- Ba1 P3 (space group C2/m, No. 12), carbon atom occupying a phosphorus lattice site, at the chemical potential limit most favorable to the defect: ML-r2SCAN+rVV10 with HSE06 band edges (remark: further charges may be stable) formation energy with Fermi level at valence band top (charge +1) 1.87 eV
- O8 Sr6 Ti1 (space group Fm-3m, No. 225), terbium atom occupying a strontium lattice site, at the chemical potential limit most favorable to the defect: ML-r2SCAN with HSE06 band edges (remark: further charges may be stable) formation energy with Fermi level at valence band top (charge +1) -3.65 eV